Predictions of a model fitted to DFT for real and hypothetical materials

With ML-r2SCAN+rVV10, we obtain for amorphous Sr₀.₃₆Ba₀.₃₆Ca₀.₁₅Si₀.₁₃O₁.₁₃ (remark: a learned potential made the glass) a Young's modulus of 48.6 GPa.